# Surrogate-model predictions for known or invented materials (not simulated directly)

Within ML-r²SCAN, hexagonal yttrium manganese aluminum germanide (YMn6AlGe5) (No. 187) is found to have an enthalpy of formation of -0.29 eV atom⁻¹.
monoclinic Fe-Zn compound Fe3Zn4(110) surface (No. 12) was studied in ML-r²SCAN, where its WF equals 4.36 eV.
Within ML-r²SCAN, the (001) surface plane of monoclinic lithium aluminum osmium oxide (Li4AlOsO6) (No. 5) is found to have a γ_surf of 1.12 J/m^2.
the Sr0.5Pb0.5TiO3/LaScO3 heterojunction, strained to K0.5Ag0.5NbO3 (001) was studied in an ML model of a dielectric-dependent hybrid with spin–orbit coupling (remark: this method failed a lab check), where its conduction-band offset (LaScO3 minus Sr0.5Pb0.5TiO3) equals 2.66 eV.
Within an ML model of a learned potential, amorphous Sb84La16 oxide is found to have a volumetric mass density of 4.75 g/cc.
monoclinic La7Y7Ge12O45(111) surface (No. 5) was studied in ML-r²SCAN, where its IP equals 6.13 eV.
Within ML-r²SCAN, Al48N35B14Si3 glass (remark: a learned potential made the glass) is found to have a ΔE_f of -1.22 eV atom⁻¹.
Within ML-r²SCAN, amorphous Al54Mg25Sb21 oxide (remark: a learned potential made the glass) is found to have an estimated electronic band gap taking tail states into account of 3.31 eV.
Mo(110) on top of orthorhombic perovskite-structured YAlO3(010) was studied in ML-r2SCAN+rVV10 with HSE06 band edges, where its Schottky barrier height for electrons equals 3.52 eV.
Within ML-r2SCAN+rVV10, tetragonal La-Ag-Al compound La6AgAl (No. 139) is found to have an enthalpy of formation of -0.15 eV atom⁻¹.
Si0.63Zn0.24Y0.13O1.23N0.31 glass was studied in ML-r²SCAN (remark: a learned potential made the glass), where its static relative permittivity equals 8.5.
orthorhombic LiSb3O4I2 (No. 38) was studied in ML-r2SCAN+rVV10, where its shear modulus of elasticity equals 27.0 GPa.